Within ML-r²SCAN, PtRuSnO6 (P42nm) is found to have a hole effective mass of 3.6 m₀.
A neutral Ge vacancy in Y2ZnNi4Ge3 (P-4m2) (Ge-rich) was studied in ML-r²SCAN, where its defect formation energy equals 2.58 eV.
La5 Pd1 Te4 (No. 139) was studied in ML-r2SCAN+rVV10, where its G equals 25.3 GPa.
Within ML-r²SCAN, a dilute Si solute in Ti (No. 194) is found to have a heat of solution with respect to the pure elemental solute of -1.37 eV.
Within ML-r2SCAN with HSE06 band edges, K replacing Ba in Ba1 Mo4 O16 P2 (No. 121) (remark: further charges may be stable) is found to have an ε(0/-) − Ev of 1.42 eV.
Within ML-r2SCAN, averaged at 300 K, over all directions, C1 Hf2 N4 (No. 164) is found to have a mean hole effective mass mh* of 1.13 m₀.
Within ML-r2SCAN+rVV10, amorphous Si84B16 oxynitride with 6% N (remark: a learned potential made the glass) is found to have a mass density (ρ) of 2.19 g cm⁻³.
Zn2MoO5 (C2/c) was studied in ML-G0W0 with spin-orbit coupling, where its estimated bandgap equals 3.59 eV.
the (101) Au2 Se2 Sr1 surface (No. 141) was studied in ML-r2SCAN+rVV10, where its VBM depth below vacuum equals 5.13 eV.
the (001) Ba2 Nd6 O12 Sr1 surface (No. 2) (from the bulk band edges) was studied in ML-r²SCAN (remark: 4f levels left out), where its VBM depth below vacuum equals 4.54 eV.
CaLaZr6N6 (P6mm) was studied in ML-r²SCAN, where its bulk modulus B0 equals 175 GPa.
A neutral Sn vacancy defect in Ag1 Sn1 Y1 (No. 186) (Sn-rich) was studied in ML-r²SCAN, where its defect formation energy equals 3.22 eV.